Approximate values from a learned model for possibly hypothetical materials:

ML-r2SCAN meta-GGA run on Al3Os on amorphous ZrO2 (remark: a learned potential made the glass; this method failed a lab check) finished: metal gate effective work function = 3.7 eV
ML-r2SCAN meta-GGA run on TaMo on top of amorphous ZrO2 (remark: a learned potential made the glass; this method failed a lab check) finished: metal gate effective work function = 4.0 eV